A fitted model's guesses for real and hypothetical materials (not first-principles results)

compound & symmetry & case & method & remark & result \\
\hline
monoclinic Mo₄SAu₃C₂ & #3 & - & ML-r2SCAN meta-GGA & - & estimated E_gap 0.00 eV \\
cubic Mo(SeO₃)₂ & #205 & O-site Cl & ML-HSE06 hybrid DFT & further charges may be stable & acceptor level (0/−1) above E_v 2.19 eV \\
largely disordered CuV on amorphous HfSiO4 & - & - & ML-r2SCAN meta-GGA & a learned potential made the glass & unrelaxed work of separation 2.02 J/m2 \\
Ag3NbSe4 & P-43m & interstitial Nb, in the growth that favours it most & ML-r2SCAN+rVV10 with HSE06 band edges & further charges may be stable & midgap formation energy 4.48 eV \\